# Learned estimates of DFT results for real and hypothetical materials

Q: What does ML-r²SCAN+rVV10 with HSE06 band edges give for Pbam PbZrO3(011) on F-43m CdTe(111)B?
A: The ΔE$_{v}$ (PbZrO$_{3}$ relative to CdTe) is -1.39 eV.

Q: What does ML-r²SCAN+rVV10 with HSE06 band edges give for Fm-3m LaP(100) on P42/nmc ZrO2(001)?
A: The ΔE$_{v}$ (LaP relative to ZrO$_{2}$) is 4.15 eV.

Task: estimate the ML-r²SCAN+rVV10 with HSE06 band edges result for P4/mbm KAlF4(001) on R-3m MgCN2(01-12).
Answer: ΔE$_{v}$ (KAlF$_{4}$ relative to MgCN$_{2}$) -2.06 eV

Task: estimate the ML-r²SCAN+rVV10 with HSE06 band edges result for Pb$_{3}$O$_{4}$ (100) on a Ge (110) substrate, coincidence cell 2.
Answer: ΔE$_{v}$ (Pb$_{3}$O$_{4}$ relative to Ge) -1.46 eV

Task: estimate the ML-r²SCAN+rVV10 with HSE06 band edges result for I-42d CuBSe2(101) on Pbca HfO2(010).
Answer: ΔE$_{v}$ (CuBSe$_{2}$ relative to HfO$_{2}$) 3.64 eV

Q: What does ML-r²SCAN+rVV10 with HSE06 band edges give for CaGeN$_{2}$ (001) on a hexagonal MoTe$_{2}$ (0001) substrate?
A: The ΔE$_{v}$ (CaGeN$_{2}$ relative to MoTe$_{2}$) is -0.38 eV.

Task: estimate the ML-r²SCAN+rVV10 with HSE06 band edges result for HfSe$_{2}$ (0001) on a PbSe (100) substrate.
Answer: ΔE$_{v}$ (HfSe$_{2}$ relative to PbSe) -0.99 eV

Task: estimate the ML-r²SCAN+rVV10 with HSE06 band edges result for tetragonal HfO$_{2}$ (001) on an YCuS$_{2}$ (100) substrate, coincidence cell 2.
Answer: ΔE$_{v}$ (HfO$_{2}$ relative to YCuS$_{2}$) -3.18 eV

Task: estimate the ML-r²SCAN+rVV10 with HSE06 band edges result for GeF$_{2}$ (011) on a ZnCr$_{2}$O$_{4}$ (100) substrate.
Answer: ΔE$_{v}$ (GeF$_{2}$ relative to ZnCr$_{2}$O$_{4}$) -0.07 eV

Q: What does ML-r²SCAN+rVV10 with HSE06 band edges give for RbLuO$_{2}$ (0001) on a Cu$_{2}$ZnSiTe$_{4}$ (001) substrate?
A: The ΔE$_{v}$ (RbLuO$_{2}$ relative to Cu$_{2}$ZnSiTe$_{4}$) is 0.06 eV.

Q: What does ML-r²SCAN+rVV10 with HSE06 band edges give for Aem2 Bi2TeO5(100) on P-3m1 BaMg2As2(10-11)?
A: The ΔE$_{v}$ (Bi$_{2}$TeO$_{5}$ relative to BaMg$_{2}$As$_{2}$) is -2.33 eV.

Q: What does ML-r²SCAN+rVV10 with HSE06 band edges give for LaOCl (001) on a CuGaSe$_{2}$ (101) substrate?
A: The ΔE$_{v}$ (LaOCl relative to CuGaSe$_{2}$) is -2.47 eV.

Task: estimate the ML-r²SCAN+rVV10 with HSE06 band edges result for ZnO (10-10) on a SrSiO$_{3}$ (10-1) substrate.
Answer: ΔE$_{v}$ (ZnO relative to SrSiO$_{3}$) 1.41 eV

Q: What does ML-r²SCAN+rVV10 with HSE06 band edges give for Ba$_{3}$As$_{2}$O$_{8}$ (0001) on a SrY$_{2}$O$_{4}$ (001) substrate?
A: The ΔE$_{v}$ (Ba$_{3}$As$_{2}$O$_{8}$ relative to SrY$_{2}$O$_{4}$) is -1.12 eV.

Task: estimate the ML-r²SCAN+rVV10 with HSE06 band edges result for Li$_{3}$As (0001) on a ZnGeN$_{2}$ (120) substrate.
Answer: ΔE$_{v}$ (Li$_{3}$As relative to ZnGeN$_{2}$) 1.52 eV

Task: estimate the ML-r²SCAN+rVV10 with HSE06 band edges result for BaMoO$_{4}$ (001) on a ZnO (10-10) substrate, coincidence cell 2.
Answer: ΔE$_{v}$ (BaMoO$_{4}$ relative to ZnO) -1.55 eV

Q: What does ML-r²SCAN+rVV10 with HSE06 band edges give for P-3m1 CaMg2Sb2(0001) on I-4 InPS4(100)?
A: The ΔE$_{v}$ (CaMg$_{2}$Sb$_{2}$ relative to InPS$_{4}$) is 2.65 eV.

Q: What does ML-r²SCAN+rVV10 with HSE06 band edges give for CaSO$_{4}$ (001) on a Mg$_{2}$Ge (111) substrate?
A: The ΔE$_{v}$ (CaSO$_{4}$ relative to Mg$_{2}$Ge) is -5.84 eV.

Task: estimate the ML-r²SCAN+rVV10 with HSE06 band edges result for AlF$_{3}$ (11-20) on a SrBi$_{2}$O$_{4}$ (100) substrate.
Answer: ΔE$_{v}$ (AlF$_{3}$ relative to SrBi$_{2}$O$_{4}$) -6.25 eV

Q: What does ML-r²SCAN+rVV10 with HSE06 band edges give for P-43m Cu3VSe4(110) on Pca21 ZrO2(210)?
A: The ΔE$_{v}$ (Cu$_{3}$VSe$_{4}$ relative to ZrO$_{2}$) is 2.84 eV.

Q: What does ML-r²SCAN+rVV10 with HSE06 band edges give for CdO (100) on a Bi$_{2}$Sn$_{2}$O$_{7}$ (110) substrate?
A: The ΔE$_{v}$ (CdO relative to Bi$_{2}$Sn$_{2}$O$_{7}$) is 0.45 eV.

Task: estimate the ML-r²SCAN+rVV10 with HSE06 band edges result for VFeSb (110) on a LaGaO$_{3}$ (100) substrate.
Answer: ΔE$_{v}$ (VFeSb relative to LaGaO$_{3}$) 3.33 eV

Q: What does ML-r²SCAN+rVV10 with HSE06 band edges give for Gd$_{3}$NbO$_{7}$ (100) on a Bi$_{2}$O$_{2}$Te (101) substrate, coincidence cell 3 (remark: 4f levels left out)?
A: The ΔE$_{v}$ (Gd$_{3}$NbO$_{7}$ relative to Bi$_{2}$O$_{2}$Te) is -2.41 eV.

Task: estimate the ML-r²SCAN+rVV10 with HSE06 band edges result for R-3m MgB9N(0001) on I-42d CuGaS2(103).
Answer: ΔE$_{v}$ (MgB$_{9}$N relative to CuGaS$_{2}$) -0.02 eV